Estimates from a network trained on simulations for possibly hypothetical materials (not simulated directly)

With ML-HSE06, we obtain for a vacancy on the O sublattice (V_O) in gallium oxide (Pbcn, orthorhombic) (remark: further charges may be stable) a transition level above valence band (+1/0) of 3.52 eV.